Predictions of a model fitted to DFT (not first-principles results):

* Pnnm CaCl2(010) on I41/amd YVO4(100): ML-r2SCAN+rVV10 (remark: this method failed a lab check) ideal work of separation 0.88 J m-2
* orthorhombic KSr4SiS4 (space group Pban, No. 50): ML-G0W0 with spin-orbit coupling estimated Eg 2.00 eV
* hexagonal La3ZrB8 (space group P6/mmm, No. 191): ML-r2SCAN, quasi-harmonic to first order mean linear thermal expansion coefficient at 300 K from r2SCAN 7.4 10⁻⁶/K
* orthorhombic Ag2GeS3 (space group Cmc2_1, No. 36), cobalt incorporated on the germanium sublattice: ML-r2SCAN with HSE06 band edges (remark: further charges may be stable) trap level Et − Ev (0/1+) 0.18 eV
* In(101)/W-terminated tungsten carbide-structured WC(0001): ML-r2SCAN+rVV10 (remark: this method failed a lab check) ideal work of separation 2.86 J m-2
* tetragonal La2Ag2O2TeSe (space group P4mm, No. 99), magnesium incorporated on the lanthanum sublattice: ML-r2SCAN with HSE06 band edges (remark: further charges may be stable) acceptor ionization energy (1-/0) 0.00 eV
* a-Si0.63Ca0.37OxNy (N/(N+O) = 0.72): ML-r2SCAN meta-GGA (remark: a learned potential made the glass) static dielectric constant 11.0
* monoclinic CaAcGaTiO6 (space group P2_1/m, No. 11): ML-PBE0 (remark: without LO-TO splitting) highest phonon wavenumber at q = 0 (without LO–TO splitting) 784 1/cm
* La6WO12 (space group R-3): ML-HSE06 hybrid DFT (remark: without LO-TO splitting) highest phonon wavenumber at q = 0 (without LO–TO splitting) 763 1/cm
* InAs(110)–PtSi interface: ML-r2SCAN meta-GGA interface energy per unit area 0.68 J m-2
* Ba(110) on TiSi(001) (FeB structure): ML-r2SCAN+rVV10 (remark: this method failed a lab check) ideal work of separation 1.54 J m-2
* Ti2RhZnAl2 (space group P-6m2): ML-r2SCAN meta-GGA bulk modulus K 137 GPa
* orthorhombic Sc6Li5Bi (space group Cmmm, No. 65): ML-r2SCAN meta-GGA bulk modulus K 41.4 GPa
* trigonal KBeInF4 (space group P321, No. 150): ML-GW (G0W0 from HSE06) estimated Eg 6.20 eV
* a-Si73Ir27 (2.604 g/cm3): ML-r2SCAN+rVV10 (remark: a learned potential made the glass) Young's modulus 155 GPa
* Zr6FeSn2 (space group P-62m), Fe and Sn on each other's sites, charge: 0: ML-r2SCAN meta-GGA energy required to interchange two atoms on nearby lattice sites 1.14 eV
* monoclinic ordered ScLiTe1.5S0.5 (space group Cm, No. 8): ML-r2SCAN+rVV10 bulk modulus K 42.3 GPa
* Al0.25Ga0.75As0.8125P0.1875–GaAs0.8125P0.1875 heterointerface grown on GaAs0.375P0.625(001): ML-HSE06 + SOC (remark: this method failed a lab check) conduction band discontinuity ΔEc (positive if higher in the second layer) -0.03 eV
* orthorhombic KBePO4 (space group Pna2_1, No. 33), fluorine incorporated on the oxygen sublattice, in the growth that favours it most: ML-r2SCAN with HSE06 band edges (remark: further charges may be stable) defect formation enthalpy with the Fermi energy at midgap 1.19 eV
* cubic ordered AlSb0.125As0.875 (space group F-43m, No. 216), ruthenium incorporated on the aluminum sublattice: an ML model of the study of a defect (r2SCAN, against HSE06's band edges) (remark: further charges may be stable) E_form (mid-gap Fermi level, growth conditions favoring the defect) 2.98 eV
* triclinic LiAuF5 (space group P-1, No. 2), (01-1) slab, from the bulk band edges: ML-r2SCAN meta-GGA ionization potential 8.97 eV
* GaAs(110)–Lu interface: ML-r2SCAN meta-GGA interface energy per unit area -3.18 J m-2
* a-Al0.65Si0.28B0.07OxNy (N/(N+O) = 0.45): ML-r2SCAN with HSE06's shift (remark: a learned potential made the glass; this method failed a lab check) estimated Tauc-plot optical bandgap 4.87 eV
* amorphous Ti0.7Ge0.3O1.45N0.36 on a 4H-SiC substrate: ML-r2SCAN with hybrid band edges (remark: a learned potential made the glass; this method failed a lab check) conduction band discontinuity (insulator relative to the semiconductor) -0.29 eV
* monoclinic WAs2O8 (space group C2/m, No. 12), (40-1) slab: ML-r2SCAN+rVV10 specific surface energy 0.41 J m-2
* rhombohedral B4O4N (space group R-3m, No. 166): ML-DFT (PBEsol) shear modulus μ 42.8 GPa
* SrCaTi7O16 (space group R-3): ML-r2SCAN meta-GGA (remark: without LO-TO splitting) highest phonon wavenumber at q = 0 (without LO–TO splitting) 798 1/cm
* Zr3Cd/amorphous HfSiO4, with 7 O/nm² at the interface: ML-r2SCAN meta-GGA (remark: a learned potential made the glass; this method failed a lab check) effective gate work function φm,eff 3.96 eV
* SrSnO3/NaTa0.5Sb0.5O3 on SrTiO3(001): an ML model of a dielectric-dependent hybrid + SOC (remark: this method failed a lab check) conduction band discontinuity ΔEc (positive if higher in the second layer) 0.61 eV
* In0.5Ga0.5As0.5625P0.4375–In0.6875Al0.3125As heterointerface grown on InAs0.0625P0.9375(001): ML-HSE06 + SOC (remark: this method failed a lab check) conduction band discontinuity ΔEc (positive if higher in the second layer) 0.05 eV
* tetragonal ScRh5In4 (space group P4/mmm, No. 123), (110) slab: ML-RPBE ΔE_N (RPBE) 0.08 eV
* tetragonal SrZnF4(112)/orthorhombic GeS(100): ML-r2SCAN+rVV10 (remark: this method failed a lab check) ideal work of separation 0.35 J m-2